A fitted model's guesses for known or invented materials:

crystal, method, remark, electron barrier from the first layer into the second [eV]
Hg0.5Zn0.3125Mg0.1875S–Al0.25Ga0.75As0.875P0.125 heterointerface grown on Si0.25Ge0.75(001), ML-HSE06 + SOC, this method failed a lab check, 1.0
GaP–In0.25Ga0.75P heterointerface grown on Al0.375Ga0.625P(001), ML-HSE06 + SOC, this method failed a lab check, 0.0
In0.1875Ga0.8125As0.6875P0.3125/In0.3125Al0.6875P on GaAs(001), ML-HSE06 + SOC, this method failed a lab check, 0.0
In0.5625Al0.375Ga0.0625As/AlAs0.3125Sb0.6875 on In0.125Al0.875Sb(001), ML-HSE06 + SOC, this method failed a lab check, 0.7
In0.0625Ga0.9375Sb–In0.9375Al0.0625P0.625Sb0.375 heterointerface grown on InAs(110), ML-HSE06 + SOC, this method failed a lab check, -0.4
Zn0.5625Cd0.4375Se–In0.4375Ga0.5625As heterointerface grown on Zn0.625Cd0.375Se(001), ML-HSE06 + SOC, this method failed a lab check, -0.2
AlAs0.1875Sb0.8125–Hg0.0625Zn0.9375Te heterointerface grown on InAs(001), ML-HSE06 + SOC, this method failed a lab check, 0.1
Hg0.0625Cd0.9375S0.3125Se0.5Te0.1875/Al0.1875Ga0.8125As0.875P0.125 on GaAs(110), ML-HSE06 + SOC, this method failed a lab check, 0.8